ML-r2SCAN predicts that Sr4TaCu2GeAu4 (P-1, #2) has a DOS at the Fermi level of 0.464 per eV per atom.
ML-r2SCAN gives a neutral O vacancy in Nb2O5 (C2/c) (O-rich) a net magnetic moment change Δμ of 0.00 Bohr magnetons.
ML-r2SCAN with spin–orbit coupling predicts that Sr2SeO3 (P21/c) has a valence-band spin-splitting coefficient α of 0.0000 eV Å.
ML-r2SCAN gives Cd2Ba2OSe2F2 (I4/mmm, #139) a largest gap in the phonon spectrum of 19 cm-1.